Properties predicted by machine learning for real and hypothetical materials:

| compound | symmetry | functional | crystallographic density D_x [g cm⁻³] |
|---|---|---|---|
| MoRuAs | F-43m, No. 216 | ML-DFT (r2SCAN) | 9.3 |
| Y2IrPdPtAu | P3m1, No. 156 | ML-DFT (r2SCAN) | 12.4 |